ML estimates for known or invented materials:

With ML-DFT-r2SCAN, we obtain for CdGeAsP(001) surface (I2$_1$2$_1$2$_1$, #24) (from the bulk band edges) an ionization potential (IP) of 5.2 eV.